NiSi (001)/ScS (100) stack by ML-r²SCAN+rVV10 (remark: this method failed a lab check) -> work of separation (WoS) 1.63 J/m²
Co2MnSi (111)/hexagonal C (0001) stack, fit 2 by ML-r²SCAN+rVV10 (remark: this method failed a lab check) -> work of separation (WoS) 0.92 J/m²
HfRu (110)/SrSnO3 (001) stack by ML-r²SCAN+rVV10 (remark: this method failed a lab check) -> work of separation (WoS) 3.72 J/m²
Fm-3m Pt(100) on P41212 TeO2(101) by ML-r²SCAN+rVV10 (remark: this method failed a lab check) -> work of separation (WoS) 1.22 J/m²
AuSn4 (001)/cubic ZrO2 (110) stack by ML-r²SCAN+rVV10 (remark: this method failed a lab check) -> work of separation (WoS) 0.80 J/m²
SrCaSn (101)/TaN (11-20) (P-6m2) stack, fit 2 by ML-r²SCAN+rVV10 (remark: this method failed a lab check) -> work of separation (WoS) 2.28 J/m²
Fm-3m NaBr(110) on Ia-3 Mg3P2(110) by ML-r²SCAN+rVV10 (remark: this method failed a lab check) -> work of separation (WoS) 0.78 J/m²
SrRuO3 (100)/Au (111) stack by ML-r²SCAN+rVV10 (remark: this method failed a lab check) -> work of separation (WoS) 1.33 J/m²
Zr2N2S (0001)/Sr4As2O (001) stack, fit 2 by ML-r²SCAN+rVV10 (remark: this method failed a lab check) -> work of separation (WoS) 0.87 J/m²
P-3m1 Ge2As2Te5(0001) on Fd-3m CoCr2O4(110) by ML-r²SCAN+rVV10 (remark: this method failed a lab check) -> work of separation (WoS) 0.58 J/m²
SrH2 (100)/cubic GaN (110) stack by ML-r²SCAN+rVV10 (remark: this method failed a lab check) -> work of separation (WoS) 1.79 J/m²
TaB2 (10-11)/TeO2 (100) stack, fit 2 by ML-r²SCAN+rVV10 (remark: this method failed a lab check) -> work of separation (WoS) 1.26 J/m²
rhombohedral Ga2O3 (0001)/NbIr (100) stack by ML-r²SCAN+rVV10 (remark: this method failed a lab check) -> work of separation (WoS) 2.88 J/m²
TmOI (001)/ZnIn2Se4 (100) stack by ML-r²SCAN+rVV10 (remark: this method failed a lab check) -> work of separation (WoS) 0.14 J/m²
CoPt (001)/W5Si3 (100) stack by ML-r²SCAN+rVV10 (remark: this method failed a lab check) -> work of separation (WoS) 3.90 J/m²
P63/mmc V2AlC(10-10) on I4/mmm ZrAl3(001) by ML-r²SCAN+rVV10 (remark: this method failed a lab check) -> work of separation (WoS) 2.42 J/m²
R-3 CrBr3(0001) on I-42d CuGaSe2(110), fit 2 by ML-r²SCAN+rVV10 (remark: this method failed a lab check) -> work of separation (WoS) 0.19 J/m²
CdZnTe2 (001) [zincblende (100)]/CaF2 (110) stack by ML-r²SCAN+rVV10 (remark: this method failed a lab check) -> work of separation (WoS) 0.42 J/m²
Ba2PCl (10-14)/Se (10-10) stack by ML-r²SCAN+rVV10 (remark: this method failed a lab check) -> work of separation (WoS) 0.90 J/m²
P63/mmc Na3P(0001) on P-3m1 Pd3P2S8(0001) by ML-r²SCAN+rVV10 (remark: this method failed a lab check) -> work of separation (WoS) 0.41 J/m²
Li (100)/Zr (0001) stack by ML-r²SCAN+rVV10 (remark: this method failed a lab check) -> work of separation (WoS) 1.72 J/m²
NiWO4 (120)/SrIn2P2 (0001) stack by ML-r²SCAN+rVV10 (remark: this method failed a lab check) -> work of separation (WoS) 1.16 J/m²
MgB2 (10-11)/CuGaS2 (110) stack by ML-r²SCAN+rVV10 (remark: this method failed a lab check) -> work of separation (WoS) 1.41 J/m²
Cu (100)/RuO2 (110) stack, fit 4 by ML-r²SCAN+rVV10 (remark: this method failed a lab check) -> work of separation (WoS) 2.03 J/m²
Cu3NbS4 (100)/CaCO3 (10-14) stack by ML-r²SCAN+rVV10 (remark: this method failed a lab check) -> work of separation (WoS) 0.66 J/m²
Pmmn CuTe(001) on Pnma SrCO3(001), fit 3 by ML-r²SCAN+rVV10 (remark: this method failed a lab check) -> work of separation (WoS) 0.27 J/m²
AlSb (110)/BaSnO3 (100) stack by ML-r²SCAN+rVV10 (remark: this method failed a lab check) -> work of separation (WoS) 1.51 J/m²
CaHBr (001)/ZrGeTe4 (010) stack by ML-r²SCAN+rVV10 (remark: this method failed a lab check) -> work of separation (WoS) 0.16 J/m²
Sn (101)/Cr2AlC (0001) stack, fit 2 by ML-r²SCAN+rVV10 (remark: this method failed a lab check) -> work of separation (WoS) 3.33 J/m²
Ba3In2O6 (001)/WC (10-10) stack, fit 2 by ML-r²SCAN+rVV10 (remark: this method failed a lab check) -> work of separation (WoS) 1.06 J/m²
P21/c Ca3WO6(010) on P6/mmm NbB2(10-11) by ML-r²SCAN+rVV10 (remark: this method failed a lab check) -> work of separation (WoS) 1.70 J/m²
GeF2 (101)/InSb (110) stack by ML-r²SCAN+rVV10 (remark: this method failed a lab check) -> work of separation (WoS) 0.31 J/m²